Every entry in this file is a machine-learned estimate of what the listed functional would return, not a calculated or measured result. Some random noise has been added.

Estimated binding energy (drop in energy from two distant neutral defects to one neutral pair) for monolayer MoS2 containing Cl at a site normally held by S and an adsorbed B atom as nearest neighbours (ML-estimated HSE06): 2.6 eV.
For the binding energy (drop in energy from two distant neutral defects to one neutral pair) of a complex of the Fe_i defect and Re on the Al sublattice at nearest-neighbour separation in θ-Al2O3, ML-estimated HSE06 yields 2.59 eV.
Note that the ML-estimated HSE06 pair binding strength (energy by which the neutral pair lies below its separate neutral constituents) for the nearest-neighbour pair of an interstitial Li atom and an empty O lattice site in rhombohedral LaAlO3 is 1.2 eV.
Q: What is the ML-estimated HSE06 binding energy for a complex of one C atom in an interstitial position and Sb occupying one Ce site at nearest-neighbour separation in fluorite CeO2 (remark: all defects neutral)? A: 3.59 eV.
